| Formula | Symmetry | Theory | Remark | Result |
|---|---|---|---|---|
| Pmmn RuB2(001) on C2/c Ta2O5(100) | - | ML-r2SCAN+rVV10 with HSE06 band edges | this method failed a lab check | electron barrier height 0.80 eV |
| orthorhombic potassium palladium sulfide KPdS2 | Pnma, No. 62 | ML-r²SCAN | - | ε∞ (r2SCAN) 7.42 |
| amorphous Ge15Si5S80 | - | an ML model of a learned potential | - | ρ 2.09 g cm⁻³ |
| triclinic C16H13Cl4N | P-1, No. 2 | ML-r2SCAN+rVV10 | - | effective mass of electrons 6.2 m_e |